Estimates for ideal, clean interfaces

[estimated r2SCAN+rVV10] Fd-3m YRh2(110) on Ima2 Ca2Ga2O5(010) (remark: this method failed a lab check: work of separation): work of separation = 2.58 J m⁻²
[estimated r2SCAN+rVV10] Cmcm NiB(010)/Pm-3m YPt3(111): work of separation = 2.98 J m⁻²
[estimated r2SCAN+rVV10] P63/mcm Ta5N6(0001) on P63/mcm Nb5N6(0001): work of separation = 5.48 J m⁻²
[estimated r2SCAN+rVV10] Pm-3m LaSn3(110)/Cmcm ScSi(001): work of separation = 1.58 J m⁻²
[estimated r2SCAN+rVV10] P63/mcm Zr5Al3C(0001)/Pnma ThS2(001) (remark: this method failed a lab check: work of separation): work of separation = 2.19 J m⁻²
[estimated r2SCAN+rVV10] Fm-3m YSb(100)/Cmmm CdUO4(010) (remark: this method failed a lab check: work of separation): work of separation = 1.04 J m⁻²
[estimated r2SCAN+rVV10] I4/mmm WSi2(001)/Pnma NiSi(011): work of separation = 3.29 J m⁻²
[estimated r2SCAN+rVV10] Fm-3m Cu(111) on Fm-3m Ca(100): work of separation = 2.1 J m⁻²
[estimated r2SCAN+rVV10] Fd-3m LaNi2(100)/P-31m Ta2N(10-10): work of separation = 3.6 J m⁻²
[estimated r2SCAN+rVV10] P-4m2 AlGaAs2(112) [zincblende (110)]/Ia-3 La2O3(110): work of separation = 1.61 J m⁻²
[estimated r2SCAN+rVV10] P-3m1 Co2AlSi2(01-11)/Pm-3m TaIr3(100): work of separation = 5.34 J m⁻²
[estimated r2SCAN+rVV10] P42/mnm TaO2(100)/Fm-3m Ir(110): work of separation = 2.57 J m⁻²